Machine-learning estimates, not calculations

| Crystal | Space group | Case | Theory | Remark | Result |
|---|---|---|---|---|---|
| monoclinic HfZrO<sub>4</sub> (HZO) | Pc, #7 | F<sub>i</sub>-Y<sub>Hf</sub>, ordered alloy structure | ML-hybrid DFT (HSE06) | - | association energy for Y<sub>Hf</sub><sup>×</sup> + F<sub>i</sub><sup>•</sup> ⇌ (Y<sub>Hf</sub>-F<sub>i</sub>)<sup>•</sup> (> 0 is attractive) 1.03 eV |
| 4H-silicon carbide | - | Cr<sub>i</sub>-Fe<sub>C</sub> | ML-hybrid DFT (HSE06) | - | association energy for Fe<sub>C</sub><sup>•</sup> + Cr<sub>i</sub><sup>•</sup> ⇌ (Fe<sub>C</sub>-Cr<sub>i</sub>)<sup>••</sup> (> 0 is attractive) 1.09 eV |
| baddeleyite-type hafnia | - | Ni<sub>i</sub>-Sc<sub>Hf</sub> | estimated hybrid DFT (HSE06) | - | association energy for Sc<sub>Hf</sub>′ + Ni<sub>i</sub><sup>•</sup> ⇌ (Sc<sub>Hf</sub>-Ni<sub>i</sub>)<sup>×</sup> (> 0 is attractive) 0.57 eV |
| zinc-blende boron nitride | F-43m, #216 | Br diffusing interstitially, 1- charge state | estimated DFT (r2SCAN) | - | migration barrier 1.66 eV |
| quartz (silicon dioxide) | P3<sub>2</sub>21, #154 | O<sub>i</sub>-Te<sub>O</sub> | ML-estimated hybrid DFT (HSE06) | shallow levels aren't counted | double acceptor level (−2/−1) above E<sub>v</sub> 5.27 eV |
| alpha-aluminum oxide | R-3c, #167 | Zn<sub>Al</sub>-Mo<sub>Al</sub> | ML-hybrid DFT (HSE06) | - | association energy for Mo<sub>Al</sub>′′ + Zn<sub>Al</sub>′ ⇌ (Mo<sub>Al</sub>-Zn<sub>Al</sub>)′′′ (> 0 is attractive) -0.68 eV |
| wurtzite AlN | P63mc | Li on Al's site next to interstitial Li | ML-estimated hybrid DFT (HSE06) | shallow levels aren't counted | acceptor level (−1/0) below E<sub>c</sub> 4.42 eV |
| β-silicon nitride | - | C<sub>N</sub>-As<sub>N</sub> | ML-predicted hybrid DFT (HSE06) | - | association energy for Fermi energy at the conduction band edge (> 0 is attractive) -0.1 eV |